Surrogate-model predictions

## zinc-blende GaSb, vacancy–Se complex (Vac_Ga–Se_Sb)
ML-estimated DFT-HSE06 results
E_bind ((Se_Sb-Vac_Ga)^- from Se_Sb^+ + Vac_Ga^2-, energy released on pairing): 0.94 eV

## wurtzite ZnO (#186), Y–Ga complex (Y_Zn–Ga_Zn)
estimated DFT-HSE06 results
E_bind (Fermi energy at the conduction band edge, energy released on pairing): -0.43 eV

## wurtzite GaN (P63mc), Zn on Ga's site next to interstitial Co
ML-predicted DFT-HSE06 results
E_bind ((Zn_Ga-Co_i)^2+ from Zn_Ga^0 + Co_i^2+, energy released on pairing): 1.6 eV

## alpha-quartz GeO2 (P3121), Ca on Ge's site next to interstitial Cu
ML-predicted DFT-HSE06 results
E_bind ((Ca_Ge-Cu_i)^- from Ca_Ge^2- + Cu_i^+, energy released on pairing): 2.22 eV

## c-Si, C in an interstitial position neighboring vanadium on a lattice site
ML-predicted DFT-HSE06 results
E_bind ((vanadium_Si-C_i)^- from vanadium_Si^0 + C_i^-, energy released on pairing): 1.53 eV

## Si2N2O (Cmc21), P on Si's site next to S on N's site
surrogate DFT-HSE06 results
E_bind ((P_Si-S_N)^2- from P_Si^- + S_N^-, energy released on pairing): 1.65 eV

## beta-Ga2O3 (#12), Y–Be complex (Y_Ga–Be_Ga)
surrogate DFT-HSE06 results
remark: shallow levels aren't counted
transition level ε(0/-) measured down from the CBM: 2.94 eV

## 2H-MoS2 (#194), Zn–Re complex (Zn_Mo–Re_Mo)
estimated DFT-HSE06 results
remark: shallow levels aren't counted
transition level ε(-/2-) measured down from the CBM: 0.48 eV

## diamond-cubic Ge (#227), Zn–B complex (Zn_Ge–B_Ge)
estimated DFT-HSE06 results
E_bind ((B_Ge-Zn_Ge)^3- from B_Ge^- + Zn_Ge^2-, energy released on pairing): -0.6 eV

## tetragonal ZrO2, diffusion of interstitial Hf, net charge +4
estimated DFT-r2SCAN results
migration barrier: 2.4 eV

## periclase (MgO), Zn–Al complex (Zn_Mg–Al_Mg)
estimated DFT-HSE06 results
remark: shallow levels aren't counted
transition level ε(2+/+) measured from the VBM: 0.59 eV

## HfZrO4 (#7), N–W complex (N_i–W_Hf), long-range-ordered alloy
ML-predicted DFT-HSE06 results
E_bind ((W_Hf-N_i)^- from W_Hf^0 + N_i^-, energy released on pairing): 0.39 eV

## BN (#216), Ta–Li complex (Ta_B–Li_B)
ML-DFT-HSE06 results
E_bind (neutral pair from neutral constituents, energy released on pairing): 8.01 eV

## bixbyite In2O3 (#206), vacancy–Hf complex (Vac_In–Hf_In)
surrogate DFT-HSE06 results
remark: shallow levels aren't counted
transition level ε(+/2-) measured from the VBM: 1.74 eV

## tetragonal SrTiO3 (#140), Zn–P complex (Zn_Sr–P_Sr)
estimated DFT-HSE06 results
remark: shallow levels aren't counted
transition level ε(-/3-) measured from the VBM: 3.28 eV

## zinc-blende ZnSe, Li–Ge complex (Li_Zn–Ge_Zn)
estimated DFT-HSE06 results
remark: shallow levels aren't counted
transition level ε(+/-) measured from the VBM: 1.78 eV

## C (#227), Ni–N complex (Ni_i–N_i)
surrogate DFT-HSE06 results
remark: shallow levels aren't counted
transition level ε(+/0) measured from the VBM: 1.91 eV

## alpha-quartz SiO2 (P3221), B on Si's site next to I on O's site
ML-estimated DFT-HSE06 results
E_bind ((B_Si-I_O)^2+ from B_Si^0 + I_O^2+, energy released on pairing): 3.22 eV

## ferroelectric orthorhombic HfO2, K–vacancy complex (K_i–Vac_Hf)
ML-DFT-HSE06 results
E_bind (Fermi energy at the conduction band edge, energy released on pairing): 2.06 eV

## zinc-blende InP (F-43m), Ge on In's site next to Te on P's site
ML-predicted DFT-HSE06 results
E_bind (neutral pair from neutral constituents, energy released on pairing): -0.39 eV

## 4H-SiC, vacancy–As complex (Vac_C–As_C)
ML-estimated DFT-HSE06 results
E_bind ((As_C-Vac_C)^2+ from As_C^+ + Vac_C^+, energy released on pairing): 0.38 eV

## rutile SnO2 (P42/mnm), S on O's site next to Si on Sn's site
ML-DFT-HSE06 results
remark: shallow levels aren't counted
transition level ε(4+/2+) measured from the VBM: 1.15 eV

## 2H-WS2, H–Se complex (H_i–Se_S)
ML-predicted DFT-HSE06 results
E_bind ((Se_S-H_i)^+ from Se_S^0 + H_i^+, energy released on pairing): 0.12 eV

## zinc-blende BAs, Be–Ag complex (Be_B–Ag_B)
ML-estimated DFT-HSE06 results
E_bind (neutral pair from neutral constituents, energy released on pairing): 0.84 eV